Estimated by a model fitted to DFT

{"compound": "zinc-blende ZnSe", "system": "nearest-neighbor pair of an extra, interstitial C atom and a Sc_Zn substitution", "method": "estimated HSE06", "binding energy when E_F lies at mid-gap [eV]": 0.38}
{"compound": "α-quartz SiO2", "space_group": "P3221", "system": "missing oxygen atom beside iodine on the oxygen site", "method": "surrogate HSE06", "binding energy (positive if they attract) (Fermi level at the valence band's top) [eV]": -0.71}
{"compound": "C", "space_group": "Fd-3m", "system": "complex of In substituting for C and C at an interstitial site at nearest-neighbour separation", "method": "surrogate HSE06", "pair binding energy at total charge +2 [eV]": 4.07}
{"compound": "Hf0.5Zr0.5O2 in hafnia's polar orthorhombic form, with Hf and Zr in alternate (001) planes", "system": "La_Zr-C_i pair", "method": "estimated HSE06", "binding energy, neutral complex from neutral partners [eV]": 2.96}
{"compound": "bulk 2H-WSe2", "system": "nearest-neighbour configuration of substitutional Ca on the W site and substitutional F on the Se site", "method": "ML-HSE06", "equilibrium binding energy at the conduction band's bottom [eV]": 1.79}
{"compound": "rutile SnO2", "space_group": "P42/mnm", "system": "Se on O's site next to Si on Sn's site", "method": "estimated HSE06", "binding energy when E_F lies at the valence band's top [eV]": 1.2}
{"compound": "ferroelectric orthorhombic HfO2", "system": "first-neighbour pair formed by a single Br atom replacing O and Sr occupying one Hf site", "method": "surrogate HSE06", "binding energy (positive if they attract) (between neutral defects) [eV]": 5}
{"compound": "α-Al2O3", "system": "C on O's site next to interstitial N", "method": "ML-estimated HSE06", "energy released by the reaction C_O(+2) + N_i(+1) → C_O–N_i(+3) [eV]": 3.75}
{"compound": "m-ZrO2", "system": "Ga occupying one O site in the first coordination shell of substitutional Hf on the Zr site", "method": "ML-predicted HSE06", "stabilization energy of the pair in Ga_O(0) + Hf_Zr(0) → Ga_O–Hf_Zr(0) [eV]": 0.11}
{"compound": "germanium", "system": "N_Ge substitutional defect immediately neighbouring a single Cd atom replacing Ge", "method": "ML-predicted HSE06", "binding energy with pair and constituents neutral [eV]": 1.99}
{"compound": "bulk 2H-WS2", "system": "Hf on W's site next to a vacancy of W", "method": "ML-HSE06", "Fermi-level-dependent binding energy at mid-gap [eV]": 0.61}
{"compound": "crystalline InGaZnO4, with Ga and Zn ordered in rows", "system": "nearest-neighbor pair of substitutional hafnium on the gallium sublattice and an As_In substitution", "method": "estimated HSE06", "fixed-charge binding energy for As_In(0) + Hf_Ga(+1) → As_In–Hf_Ga(+1) [eV]": 0.31}
{"compound": "3C-SiC", "system": "Lu on the C site next to interstitial Be", "method": "ML-predicted HSE06", "neutral complex dissociation energy [eV]": 2.52}
{"compound": "zinc-blende InP", "system": "P occupying one In site as a nearest neighbour of Y on the In sublattice", "method": "surrogate HSE06", "binding energy (positive if they attract) (P_In(+2) + Y_In(0) → P_In–Y_In(+2)) [eV]": 0.13}
{"compound": "2H-MoS2", "space_group": "P63/mmc", "system": "Ge on Mo's site next to Sn on Mo's site", "method": "ML-estimated HSE06", "binding energy of the -3 complex [eV]": -0.55}
{"compound": "β-Ga2O3", "system": "1NN complex of Te substituting for O with one Al atom in place of a host Ga atom", "method": "ML-HSE06", "binding energy (positive if they attract) (Al_Ga(0) + Te_O(+2) → Al_Ga–Te_O(+2)) [eV]": 0.09}
{"compound": "zinc-blende GaAs", "system": "Cl_As-As_i pair", "method": "ML-estimated HSE06", "binding energy (positive if they attract) (Cl_As(0) + As_i(-1) → Cl_As–As_i(-1)) [eV]": 1.52}
{"compound": "Si-I", "system": "complex of an interstitial F atom and Pd substituting for Si at nearest-neighbour separation", "method": "estimated HSE06", "complex binding energy with E_F at the valence band's top [eV]": 0.4}
{"compound": "β-Si3N4", "system": "nearest-neighbor pair of substitutional Nb on the Si sublattice and La at a Si site", "method": "ML-predicted HSE06", "binding energy (positive if they attract) (La_Si(-1) + Nb_Si(-1) → La_Si–Nb_Si(-2)) [eV]": -0.08}
{"compound": "wurtzite ZnO", "space_group": "P63mc", "system": "Sn replacing a Zn atom beside Ca replacing a Zn atom", "method": "ML-predicted HSE06", "complex binding energy for total charge +2 [eV]": 0.08}
{"compound": "wurtzite AlN", "system": "Sn substituting for Al paired with an interstitial Li atom at nearest-neighbour distance", "method": "ML-predicted HSE06", "binding energy of the complex formed via Sn_Al(-1) + Li_i(+1) + e⁻ → Sn_Al–Li_i(-1) [eV]": 1.3}
{"compound": "zinc-blende ZnS", "space_group": "F-43m", "system": "Ag_Zn-Ni_i pair", "method": "estimated HSE06", "binding energy of the neutral pair [eV]": 1.63}
{"compound": "tetragonal SrTiO3", "system": "Sn on the Sr sublattice next to Lu occupying one Ti site", "method": "ML-predicted HSE06", "binding energy when E_F lies at the host's own trapped hole's level [eV]": 0.17}
{"compound": "orthorhombic Si2N2O", "system": "one Ag atom in place of a host Si atom next to a single Na interstitial", "method": "ML-HSE06", "binding energy (positive if they attract) (between neutral defects) [eV]": 6.08}